{"formula": "Ba8Bi3AsS2", "sg": "P1, #1", "xc": "ML-r²SCAN", "magnetic moment per atom [Bohr magnetons per atom]": 0.00}
{"formula": "ScCu2Fe4", "sg": "I4/mmm, #139", "xc": "ML-r²SCAN", "ε2 at 2 eV excluding the intraband (Drude) term": 19}
{"formula": "Zr2Sc2TiAs2O12", "sg": "P-1, #2", "xc": "ML-r²SCAN", "wavenumber of the highest-lying longitudinal polar phonon [cm-1]": 860}
{"formula": "lanthanum phosphinate", "sg": "P-1, #2", "xc": "ML-r²SCAN", "F_vib including zero-point energy at 298 K [meV per atom]": 127}
{"formula": "Ca9Ti2InN9", "sg": "Pm, #6", "xc": "ML-r²SCAN", "ρ_calc [g/cc]": 3.3}
{"formula": "BaWO4(001)/Tl2PtCl6(111) heterojunction", "xc": "ML-r2SCAN+rVV10 with HSE06 band edges", "band offset CBM(film) − CBM(substrate) [eV]": 3.2}
{"formula": "Dy3WO6(NO3)", "sg": "P63, #173", "case": "T/K = 300", "xc": "ML-r²SCAN", "lattice component of thermal diffusivity [mm²/s]": 0.8}
{"formula": "Co5Ni2Pd", "sg": "Pmmn, #59", "xc": "ML-r²SCAN", "ωp,min [eV]": 5.6}
{"formula": "BaCa2Y9Se12", "sg": "C2221, #20", "xc": "ML-r²SCAN", "ε2 at 633 nm": 2}
{"formula": "AgLuSiO4", "sg": "I-4, #82", "xc": "ML-r²SCAN", "C11 [GPa]": 170}
{"formula": "Sr2CoGa4Ge2", "sg": "I4/mmm", "xc": "ML-r²SCAN", "ε2 at 5 eV excluding the intraband (Drude) term": 7.9}
{"formula": "Ba2NpCo2TeO10", "sg": "P-1", "case": "at 300 K", "xc": "ML-r2SCAN+U+rVV10", "percentage of the inverse lifetime of heat-carrying phonons due to four-phonon collisions": 8}
{"formula": "Cs2KSbCl6", "sg": "P21/c, #14", "xc": "ML-r2SCAN+rVV10", "estimated min. direct gap [eV]": 3.8}
{"formula": "Ba3Zr2S7", "sg": "C2/m, #12", "xc": "ML-r2SCAN+rVV10", "electron effective mass along [001] [m_e]": 0.6}
{"formula": "barium aluminum sulfide", "sg": "Cccm, #66", "case": "neutral missing sulfur atom (v_S), S-rich", "xc": "ML-r²SCAN", "change in net magnetic moment [Bohr magnetons]": 0.0}
{"formula": "TiCu2Bi", "sg": "I4/mmm, #139", "xc": "ML-r2SCAN+rVV10", "magnetisation μ0M [T]": 0.01}
{"formula": "Ba3Fe10PbO20", "sg": "Pmn21, #31", "xc": "ML-r2SCAN+U", "energy change from FM to the most stable non-FM ordering [meV per magnetic atom]": -275}
{"formula": "Hf2TaRh4Ge4", "sg": "Immm, #71", "xc": "ML-r²SCAN", "estimated Eg (with SOC) [eV]": 0.0}
{"formula": "rubidium orthoborate", "sg": "P21/c, #14", "case": "substitutional cobalt on the rubidium site (Co_Rb), under the most favorable growth conditions for the defect", "xc": "ML-r2SCAN with HSE06 band edges", "remark": "further charges may be stable", "defect formation energy of the +1 charge state for EF at the valence band edge [eV]": -0.4}
{"formula": "BaInNbO5", "sg": "C2/c, #15", "xc": "ML-HSE", "estimated min. direct gap [eV]": 4.2}
{"formula": "Cr2Mo9", "sg": "C2/m, #12", "xc": "ML-r²SCAN", "mean interband ε″ (800–2500 nm)": 46}
{"formula": "Ba3Fe2Ag7", "sg": "I4/mmm, #139", "xc": "ML-r²SCAN", "ε2 at 1.5 eV excluding the intraband (Drude) term": 18}
{"formula": "Fe2GaB2", "sg": "Cmmm, #65", "xc": "ML-r²SCAN", "electronic DOS g(EF) [per eV per atom]": 0.24}
{"formula": "FePt(101) covered by monoclinic MoO2(100)", "xc": "ML-r2SCAN+rVV10", "contact potential difference [eV]": -0.5}
{"formula": "NiPd2CuAu4", "sg": "P4/mmm, #123", "xc": "ML-r²SCAN", "αs (opaque sample) [%]": 33}
{"formula": "MgSc2TeS6", "sg": "P2/m", "case": "at 300 K", "xc": "ML-r²SCAN", "lattice thermal conductivity κL for 100 nm grains [W/(m K)]": 2.0}
{"formula": "Sc6Co2N", "sg": "C2/m, #12", "xc": "ML-r2SCAN+rVV10", "elastic anisotropy (universal index)": 1.3}
{"formula": "U2Co4Ni4PPt3", "sg": "Pmm2", "xc": "ML-r²SCAN", "maximum on-site magnetic moment [Bohr magnetons]": 1.9}
{"formula": "Tm2MgCS2", "sg": "P-3m1", "xc": "ML-r2SCAN + spin-orbit coupling", "remark": "4f levels left out", "r²SCAN energy gap with spin-orbit interaction [eV]": 0.5}
{"formula": "Ni5Rh2O8", "sg": "P-1", "xc": "ML-r2SCAN+U", "ρ_calc [g/cc]": 7.1}
{"formula": "La2MgH8", "sg": "Immm, #71", "xc": "ML-r²SCAN", "ΔEf with SOC [eV per atom]": -0.6}
{"formula": "Rb2Cd3HCCl11", "sg": "C2/m, #12", "xc": "ML-r2SCAN+rVV10", "hole effective mass along [001] [m_e]": 7}